| Compound | Symmetry | Case | Functional | Result |
|---|---|---|---|---|
| rhombohedral AgFeAuF6 | R-3 | T = 300 K | ML-r2SCAN+U | median free path (heat carriers) 6 nm |
| cubic CaBeCo2O5 | Im-3m | - | ML-r2SCAN+U | magnetisation 0.00 T |
| monoclinic Ca2SrSi2O7 | P21/c | - | ML-r2SCAN shifted to the HSE06 gap | birefringence at 589 nm 0.015 |
| monoclinic Ba3PO4N | C2 | (010) surface | ML-r2SCAN meta-GGA | tensile surface stress averaged over directions 0.6 N/m |
| orthorhombic Sr3Zr2Sn4O15 | Pnma | - | ML-r2SCAN + spin-orbit coupling | valence spin splitting coefficient α 0.000 eV Å |
| trigonal Na5Y4Si4O16F | P3 | - | ML-r2SCAN meta-GGA | bulk over shear modulus 2.0 |
| monoclinic Na2HfI2Cl4 | C2/m | - | ML-r2SCAN+rVV10 | electron density of states mass 5 m_e |
| orthorhombic BaNiGa2 | Cmcm | - | ML-r2SCAN meta-GGA | transverse sound speed 2.1 km/s |